Learned estimates of DFT results for possibly hypothetical materials (not calculations):

compound; space group; method; remark; result
TiH2 on β-Ga2O3(010); -; ML-r2SCAN with HSE06 band edges; this method failed a lab check; n-type Schottky barrier height 0.23 eV
double-layer VPSe4; -; ML-r2SCAN+rVV10; this method failed a lab check; work of adhesion (Wad) 0.268 J m-2
amorphous Mo45W33Fe22; -; ML-DFT (r2SCAN); "a learned potential made the glass; the modulus is about 15% above a fully relaxed glass's"; elastic modulus 180 GPa
PdScBi; F-43m; ML-DFT (r2SCAN); -; elastic shear modulus 43.6 GPa